Surrogate-model predictions

monoclinic hafnium oxide, substitutional Be on the Hf site complexed with substitutional Zr on the Hf site by ML-estimated HSE06 (remark: shallow levels aren't counted) -> transition level ε(+/0) measured down from the CBM 4.97 eV